Estimates, from a fitted model

For each compound: ML-estimated elastic constant c13 [GPa]; ML-estimated thermal conductivity [W/(m K)]; ML-estimated melting point T_m [K]; ML-estimated formation enthalpy [eV per atom]
Zn2Ge, 50 21 789 -0.04
CsAs3, 9 1.0 812 -0.32
MnGe2, 28 11 1030 -0.07
Rb2NiF4, 30 2.2 1180 -2.7
Al0.03Fe2B0.97, 150 22 1700 -0.23
AgBi0.9Sb0.1Te2, 43 0.53 892 -0.18
F2, 2.7 2.3 78.0 -0.22
Lu3SbS6, 39 1.2 1590 -1.7
Mg0.99Zn0.01O2H2, 9 15 1019 -1.9
Re0.8V0.2, 220 22 2650 -0.05
TmCsTe2 (R-3m), 19 1.3 1578 -1.6
tetragonal Ca0.8Ba0.2O1.968 (P42/mnm), 46 2.2 1561 -2.3
CrCO3, 90 10 1462 -1.9
Al3Eu, 31 16 1407 -0.35
YNi2B2Ga, 90 22 1624 -0.58
MoScCa2S6, 41 1.5 1461 -1.7
Os0.95Rh0.05, 220 90 3137 -0.01
PdHg2, 67 59 837 -0.24
CsC3, 7.9 4.9 1041 0.11
Na4In3Ga3Te5Se6, 13 0.69 968 -0.79
rhombohedral PrNO3 (R-3c), 49 1.8 1162 -2.0
tetragonal Ga2S2.75Se0.25 (I41/amd), 20 2.2 1357 -1.0
RbAlS4Pd2Se2, 16 1.6 952 -0.75
Yb4Ca3O9, 63 3.5 2424 -3.6